These calculated values have been blurred a little, so none is exact

We ran approximate HSE06 on an oxygen–zinc divacancy (V(O)–V(Zn)) in InGaZnO4 (indium gallium zinc oxide) (P2/m) (atomically ordered alloy) and found that its E_bind for V(O) (q = +2) + V(Zn) (q = -2) -> (V(O)-V(Zn)) (q = 0) (positive = bound) is 2.64 eV.
We ran approximate HSE06 on Al on Zr's site next to Ge on Zr's site in monoclinic ZrO2 (P21/c) (remark: the host may rearrange around Al_Zr–Ge_Zr(+1)) and found that its E_bind for Al(Zr) (q = 0) + Ge(Zr) (q = +1) -> (Al(Zr)-Ge(Zr)) (q = +1) (positive = bound) is 0.61 eV.
When Hf on Al's site next to Mg on Al's site in wurtzite AlN (P63mc) is calculated with approximate HSE06, the E_bind for Hf(Al) (q = +1) + Mg(Al) (q = 0) -> (Hf(Al)-Mg(Al)) (q = +1) (positive = bound) is 0.25 eV.
We ran approximate HSE06 on the Be–vacancy complex (Be(B)–V(N)) in hexagonal BN and found that its E_bind for Be(B) (q = -1) + V(N) (q = +1) -> (Be(B)-V(N)) (q = 0) (positive = bound) is 3.46 eV.